# Predictions of a model fitted to DFT (not simulated directly)

Formula  Functional  Remark  Energy of formation ΔEf [eV/atom]
melt-quenched amorphous Si0.14B0.06C0.8 (1.640 g/cm3)  ML-r2SCAN+rVV10  a learned potential made the glass  0.57
melt-quenched amorphous Te91S9  ML-r2SCAN+rVV10  a learned potential made the glass  0.13
melt-quenched amorphous Si0.65In0.25B0.1O1.49N0.22  ML-r2SCAN+rVV10  a learned potential made the glass  -2.38
melt-quenched amorphous Se73Ge14As13  ML-r2SCAN+rVV10  a learned potential made the glass  -0.08
a-Fe75Hf13Si7B5  ML-r²SCAN  a learned potential made the glass  -0.01
melt-quenched amorphous S32Ge31Sb28Ga9  ML-r2SCAN+rVV10  a learned potential made the glass  -0.13
melt-quenched amorphous ZrO2-SiO2-TiO2 (33 mol% SiO2 and 11 mol% TiO2, balance ZrO2)  ML-r2SCAN+rVV10  a learned potential made the glass  -3.37
melt-quenched amorphous Al2O3-SiO2 (47.3 mol% SiO2, balance Al2O3)  ML-r2SCAN+rVV10  a learned potential made the glass  -3.11
melt-quenched amorphous Si0.7Y0.3O1.69N0.11  ML-r2SCAN+rVV10  a learned potential made the glass  -3.10
melt-quenched amorphous HfO2-ZrO2-Al2O3 (20.9 mol% ZrO2 and 9.9 mol% Al2O3, balance HfO2)  ML-r2SCAN+rVV10  a learned potential made the glass  -3.64
melt-quenched amorphous Hf0.48Ca0.37Zr0.15O1.03N0.4  ML-r2SCAN+rVV10  a learned potential made the glass  -2.98
melt-quenched amorphous Al0.71Si0.29O0.96N0.45  ML-r2SCAN+rVV10  a learned potential made the glass  -2.48